Machine-learning estimates, not calculations

Calculations on the complex formed by a N interstitial and a Cu interstitial in low quartz (SiO2) with ML-predicted HSE06 yield a pairing energy (energy released on pairing) for Fermi energy at the conduction band edge of -0.1 eV.